# Machine-learning estimates for known or invented materials

With ML-DFT-r2SCAN, we obtain for Pd3P on CdS(000-1) an interface energy E_int of 0.78 J/m^2.